Surrogate-model predictions

When a tetragonal Pd4Se(100)/α-Al(110) junction is calculated with estimated r²SCAN+rVV10, the ideal work of separation is 4.5 J/m².
When a cubic SrO(100)/half-Heusler VFeSb(100) junction is calculated with estimated r²SCAN+rVV10, the ideal work of separation is 1.2 J/m².
When a film of Li(110) on W2B(101) is calculated with estimated r²SCAN+rVV10 (remark: this method has passed no lab check, and failed one on pairs that react), the ideal work of separation is 2.6 J/m².
We ran estimated r²SCAN+rVV10 on a tetragonal SrO2(001)/monoclinic ScNbO4(110) junction and found that its ideal work of separation is 0.5 J/m².
When a rutile RuO2(100)/TaN(10-11) [P-62m] junction is calculated with estimated r²SCAN+rVV10, the ideal work of separation is 3.8 J/m².
We ran estimated r²SCAN+rVV10 on an orthorhombic PtGe2(110)/tetragonal Cs2HgO2(101) junction (remark: this method failed a lab check: work of separation) and found that its ideal work of separation is 0.3 J/m².
When an α-ThSiO4(100)/rhombohedral LiRhO2(0001) junction is calculated with estimated r²SCAN+rVV10, the ideal work of separation is 0.8 J/m².
When Im-3m Ta(110) on Fd-3m ZnCr2O4(110) is calculated with estimated r²SCAN+rVV10 (remark: this method failed a lab check: work of separation), the ideal work of separation is 3.2 J/m².
When a hexagonal Ru(0001)/monoclinic V2Se9(110) junction is calculated with estimated r²SCAN+rVV10 (remark: this method failed a lab check: work of separation), the ideal work of separation is 2.4 J/m².
When a hexagonal Zr5Ge3(10-10)/hexagonal Sc5Si3(10-10) junction is calculated with estimated r²SCAN+rVV10, the ideal work of separation is 4.2 J/m².
When an antifluorite Ir2P(111)/orthorhombic Zr3AlN(001) junction is calculated with estimated r²SCAN+rVV10, the ideal work of separation is 4.1 J/m².
We ran estimated r²SCAN+rVV10 on a monoclinic MoO2(010)/hexagonal YB2(11-20) junction and found that its ideal work of separation is 2.1 J/m².